The numbers that follow are not calculations or measurements: all are machine-learned estimates of what the specified method would give. Some random noise has been added.

When the 1NN complex of Y occupying one Si site with the S_Ge substitutional defect in SiGe (remark: all defects neutral) is treated with estimated HSE06, the pairwise binding energy is about 2.7 eV.
Checked the estimated r2SCAN segregation energy per atom (most stable interface position minus a position inside the semiconductor) for the LaCu2/Ge(110) interface with Al on the Ge sublattice (remark: an idealized interface) and got -0.7 eV.
Checked the estimated r2SCAN relaxed separation work for the Al(111)/B-ended TaB2(0001) (aluminium diboride structure) interface after the addition of Mg at 0.89 monolayer coverage (remark: not checked against measurements) and got 1.36 J/m².
Here the complex binding energy (sum of the two neutral formation energies minus that of the neutral pair) for the nearest-neighbour pair of an extra Pd atom between lattice sites and substitutional Pt on the Ge site in SiGe, ordered as zinc blende (the real alloy is random) is given by estimated HSE06 as 0.8 eV.
The estimated r2SCAN relaxed work of adhesion for the Au(001)/NiSi(011) (MnP structure) interface with 13.1 atoms of P per square nanometre (remark: not checked against measurements) is 1.1 J/m².
Note that the estimated HSE06 neutral-state binding energy for a complex of substitutional Al on the Hf site and substitutional S on the O site at nearest-neighbour separation in HfZrO4 is 1.5 eV.
Estimated HSE06 pair binding energy for the Cr interstitial immediately neighbouring interstitial Mn in In0.5Ga0.5As, with In and Ga in alternate (001) planes (the real alloy is mostly random) (remark: all defects neutral): 2.9 eV.
Checked the estimated r2SCAN dopant segregation energy (best interface site relative to the semiconductor interior, negative if the interface is preferred) for the Se-on-Ge substitution at the junction of ZrNi2Ga and Ge(110) (remark: an idealized interface) and got -3.2 eV.
We report the estimated r2SCAN segregation energy (dopant energy at the best interface site minus that inside the semiconductor) for a single H interstitial at the Ge(110) face beneath a layer of Ti5Si3 (remark: an idealized interface) as -1.6 eV.
Here the interstitial trapping energy for a vacancy with four Sb on neighbouring lattice sites in Si (Fd-3m) after capturing interstitial Ru (remark: all defects neutral) is given by estimated HSE06 as about 1.6 eV.
The short answer is that the estimated HSE06 interstitial detachment energy (cost of moving the added interstitial far from the cluster, all species neutral) for Si (Fd-3m) containing a single Ti interstitial attached to a single In2V defect is 1.3 eV.
